Surrogate-model predictions

cubic V3Si(110) deposited on tetragonal TaAs(101) was studied in surrogate r2SCAN+rVV10, where its work of separation equals 4.49 J/m².
Within surrogate r2SCAN+rVV10, cubic RhSi(100) deposited on B1 LuN(100) (remark: this method failed a lab check: work of separation) is found to have a work of separation of 2.24 J/m².
Be(0001) on Al2SiO5(001) (andalusite structure) was studied in surrogate r2SCAN+rVV10 (remark: this method failed a lab check: a work of adhesion's change between two substrates), where its work of separation equals 0.88 J/m².
CuZn(110)/Nb-ended 211 MAX-structured Nb2AlC(0001) was studied in surrogate r2SCAN+rVV10 (remark: this method has passed no lab check, and failed one on pairs that react), where its work of separation equals 4 J/m².
Fm-3m CoSi2(110) on Pm-3m ThTe(110) was studied in surrogate r2SCAN+rVV10, where its work of separation equals 2.54 J/m².
orthorhombic perovskite SrNbO3(100) deposited on monoclinic La2Si2O7(011) was studied in surrogate r2SCAN+rVV10 (remark: this method failed a lab check: work of separation), where its work of separation equals 1.21 J/m².
Within surrogate r2SCAN+rVV10, tetragonal TaTe4(100) deposited on cubic V3Ge(100) is found to have a work of separation of 2.6 J/m².
tetragonal MoO2(100) deposited on tetragonal Sr3Ti2O7(001) was studied in surrogate r2SCAN+rVV10 (remark: this method failed a lab check: work of separation), where its work of separation equals 0.91 J/m².
Ag(001) on MoSi2(101) (molybdenum disilicide structure) was studied in surrogate r2SCAN+rVV10 (remark: this method has passed no lab check, and failed one on pairs that react), where its work of separation equals 2.37 J/m².
Within surrogate r2SCAN+rVV10, cubic ZrIr3(100) deposited on hexagonal Zn(0001) is found to have a work of separation of 3.85 J/m².
cubic Ba3SnO(110) deposited on body-centered cubic Li(110) was studied in surrogate r2SCAN+rVV10, where its work of separation equals 0.6 J/m².
Tl(0001)/scheelite-structured CaMoO4(112) was studied in surrogate r2SCAN+rVV10 (remark: this method failed a lab check: a work of adhesion's change between two substrates), where its work of separation equals 0.43 J/m².
tetragonal MoO2(100) deposited on hexagonal Nb2AlC(0001) was studied in surrogate r2SCAN+rVV10, where its work of separation equals 3.61 J/m².
Within surrogate r2SCAN+rVV10, tetragonal BaHfN2(001) deposited on tetragonal CaHCl(001) is found to have a work of separation of 0.33 J/m².
cubic TlBr(110) deposited on orthorhombic perovskite NaMgF3(010) was studied in surrogate r2SCAN+rVV10, where its work of separation equals 0.35 J/m².
Sr(001)/C49-structured HfSi2(111) was studied in surrogate r2SCAN+rVV10 (remark: this method has passed no lab check, and failed one on pairs that react), where its work of separation equals 1.8 J/m².
I4/mmm NbGa3(001) on Pm-3m FeNi3(110) was studied in surrogate r2SCAN+rVV10, where its work of separation equals 4.11 J/m².
hexagonal La(0001) deposited on rhombohedral RbSmSe2(0001) was studied in surrogate r2SCAN+rVV10 (remark: this method failed a lab check: work of separation), where its work of separation equals 0.34 J/m².
face-centered cubic Au(111) deposited on tetragonal Cu2HgSiTe4(001) was studied in surrogate r2SCAN+rVV10 (remark: this method failed a lab check: work of separation), where its work of separation equals 0.99 J/m².
Within surrogate r2SCAN+rVV10, hexagonal Hf2S(10-10) deposited on bct In(101) is found to have a work of separation of 1.91 J/m².
rhombohedral La4Ti3O12(10-14) deposited on tetragonal CaHCl(001) was studied in surrogate r2SCAN+rVV10, where its work of separation equals 0.39 J/m².
orthorhombic Mo2C(101) deposited on monoclinic TaSe3(10-1) was studied in surrogate r2SCAN+rVV10, where its work of separation equals 1.74 J/m².
cubic HfN(100) deposited on tetragonal MnGa(001) was studied in surrogate r2SCAN+rVV10, where its work of separation equals 2.62 J/m².
Pmmn Cu3Al(100) on Pnma TiSi(110) was studied in surrogate r2SCAN+rVV10, where its work of separation equals 2.55 J/m².
Ca(111)/rhenium diboride-structured ReB2(10−10) was studied in surrogate r2SCAN+rVV10 (remark: this method has passed no lab check, and failed one on pairs that react), where its work of separation equals 2.9 J/m².
tetragonal Fe2B(101) deposited on cubic CeO2(110) was studied in surrogate r2SCAN+rVV10 (remark: this method failed a lab check: work of separation), where its work of separation equals 1.74 J/m².
cubic HfO2(110) deposited on monoclinic InTaO4(010) was studied in surrogate r2SCAN+rVV10, where its work of separation equals 1.76 J/m².
Within surrogate r2SCAN+rVV10, cubic FeNi3(111) deposited on rhombohedral Bi4Se3(0001) is found to have a work of separation of 1.65 J/m².
Ca(111)/thortveitite-structured Y2Si2O7(110) was studied in surrogate r2SCAN+rVV10 (remark: this method failed a lab check: a work of adhesion's change between two substrates), where its work of separation equals 1.16 J/m².
α-SrTa2O6(100) deposited on NaCl-type KH(110) was studied in surrogate r2SCAN+rVV10, where its work of separation equals 0.91 J/m².
tetragonal Nb5Se4(100) deposited on face-centered cubic Al(100) was studied in surrogate r2SCAN+rVV10, where its work of separation equals 0.63 J/m².
monoclinic TiS3(001) deposited on rhombohedral MgCN2(01-12) was studied in surrogate r2SCAN+rVV10, where its work of separation equals 0.4 J/m².